Surrogate-model predictions

monoclinic HfO2, La occupying one Hf site immediately neighbouring one O atom in an interstitial position by estimated HSE06 (remark: shallow levels aren't counted) → (+1/0) level measured from the valence band maximum 1.22 eV